Machine-learning estimates, not calculations

{"formula": "Fm-3m Ba2MgWO6(100) on I-4 ZnIn2Se4(001)", "xc": "estimated r²SCAN+rVV10", "work of separation [J/m²]": 1.09}
{"formula": "Cu2SiSe3 (010)/InSb (100)", "xc": "estimated r²SCAN+rVV10", "work of separation [J/m²]": 0.52}
{"formula": "Ba (110) coating on zinc blende-type SiC (110)", "xc": "estimated r²SCAN+rVV10", "remark": "this method failed its lab check", "work of separation [J/m²]": 2.03}
{"formula": "C2/m Nb2Se(100) on Pn-3m Ag2O(110)", "xc": "estimated r²SCAN+rVV10", "remark": "this method failed a lab check: work of separation", "work of separation [J/m²]": 3.17}
{"formula": "Ce (001) coating on baddeleyite-type HfO2 (001)", "xc": "estimated r²SCAN+rVV10", "remark": "this method failed a lab check: a work of adhesion's change between two substrates", "work of separation [J/m²]": 2.09}
{"formula": "YPO4 (110)/Cu3AsS4 (110)", "xc": "estimated r²SCAN+rVV10", "work of separation [J/m²]": 0.52}
{"formula": "P21/m ZrSe3(001) on I-42d ZnGeP2(110)", "xc": "estimated r²SCAN+rVV10", "work of separation [J/m²]": 0.38}
{"formula": "XeF4 (10-2)/rhombohedral MoS2 (0001)", "xc": "estimated r²SCAN+rVV10", "work of separation [J/m²]": 0.17}
{"formula": "Sr (0001)/Y5Ge3 (0001)", "xc": "estimated r²SCAN+rVV10", "work of separation [J/m²]": 1.35}
{"formula": "CaMg2Bi2 (0001)/BeTe (110)", "xc": "estimated r²SCAN+rVV10", "work of separation [J/m²]": 0.47}
{"formula": "SnSe2 (0001)/Ca4P2O (001)", "xc": "estimated r²SCAN+rVV10", "work of separation [J/m²]": 0.62}
{"formula": "Pmmn CuTe(001) on Fm-3m TiN(100)", "xc": "estimated r²SCAN+rVV10", "work of separation [J/m²]": 0.74}